Machine-learning estimates, not calculations

Task: estimate the estimated HSE06 result for the Se-on-N substitution and substitutional Li on the Si site on neighbouring sites in sinoite (Si2N2O) (remark: shallow levels aren't counted).
Answer: thermodynamic charge transition level (-1/-2) from the valence band 2.67 eV

Q: What does ML-estimated HSE06 give for vacancy-assisted F on Te sites (with V_Te) in the -1 charge state in ZnTe (F-43m) (zinc-blende)?
A: The migration barrier is 2.11 eV.